Estimates, from a fitted model

ML-estimated coefficient of linear thermal expansion [10⁻⁶/K]:
Im3̄m Mo₀.₉V₀.₁: 5.9
Al₅CuS₈: 9.5
CoRuZrSi: 8.8
GdNdO₃: 9.9
Ga₃S: 17.0
Li₃TaCl₈: 34.9
Mn₀.₉₇Zn₀.₀₃O: 12.2
Au₀.₄Ru₀.₆: 9.1
LiBaFeF₆: 16.4
Eu₅Sn₂P₆: 12.7
Sr₂MgTaO₆: 9.1
R3̄m Na₀.₉₄Ni₀.₄₇Ti₀.₅₃O₂: 12.4
Si2Rh3: 10.8
KTa₀.₇₉Nb₀.₂₁O₃: 7.4
Hf2SZr: 8.0
I4/mmm TbO2Pt2C: 9.7
In₄C₃O₁₂: 12.5
Li3Mg4GeN5: 11.4
Nb₃AlC₂: 7.9
Nb₅Si₃Ga: 8.6
P2₁/c CrHNdO₅: 12.9
Gd5(GeBi)2: 12.5
Mg0.96N0.04: 23.6
Co₀.₈₄Rh₀.₁₆: 12.1
Cmmm Pt(FeB)₂: 10.0
Ti₃Si₀.₅₉Ge₀.₄₁C₂: 9.3
Co₀.₆Cu₀.₄O: 8.3
PdSb₄: 13.8
Ga₅AgO₈: 6.4
LiFeSiO₄: 8.9
RbCrAgO₄: 25.2
Cs4Ga2Te5: 26.2